Approximate values from a learned model for real and hypothetical materials (not simulated directly)

compound, symmetry, system, method, remark, result
"LaIr2 on Si(110), with segregated Zn", -, -, ML-DFT-r2SCAN, -, energy per unit interface area -0.17 J m⁻²
"Ge-S-Te-In glass (17 at.% S, 9 at.% Te and 7 at.% In, balance Ge)", -, -, ML-r²SCAN+rVV10, a learned potential made the glass, mass density (ρ) 4.99 g/cm³
In0.0625Ga0.9375As/Al0.4375Ga0.5625P0.5625Sb0.4375 on InP(110), -, -, ML-HSE06 + spin-orbit coupling, this method failed a lab check, conduction band offset of Al0.4375Ga0.5625P0.5625Sb0.4375 with respect to In0.0625Ga0.9375As 0.77 eV
CaSc on an a-ZrO2 substrate, -, -, ML-DFT-r2SCAN, a learned potential made the glass; this method failed a lab check, gate electrode EWF 3.54 eV
rock-salt HoS(100) deposited on monoclinic ScNbO4(110), -, -, ML-r²SCAN+rVV10 with HSE06 band edges, this method failed a lab check; 4f levels left out, Schottky barrier height for electrons 0.51 eV
K4 O5 Re1, P2_1/c, -, ML-DFT-r2SCAN, -, E_f -1.81 eV atom⁻¹
Ir1 Ni2 Rh3, P4/mmm, (1 1 2) surface, ML-DFT-r2SCAN, -, surface energy per unit area 2.22 J m⁻²
Ca2ScSb15As4O36, P-31m, -, ML-DFT-r2SCAN, -, static relative permittivity 18.3
Cd1 Sb1 V1, I4/mmm, (0 0 1) surface, ML-RPBE, -, ΔE_OH* (RPBE) 0.24 eV
Co1 K1 Ni1 Se2, I-4m2, -, ML-r²SCAN+rVV10, -, E_f -0.62 eV atom⁻¹
Co1 Sc6 Yb3, Cmcm, -, ML-DFT-r2SCAN, -, plasma energy 1.42 eV
tetragonal NbPd3(001) on top of cubic CdS(100), -, -, ML-r²SCAN+rVV10, this method failed a lab check, work of interfacial separation 2.77 J m⁻²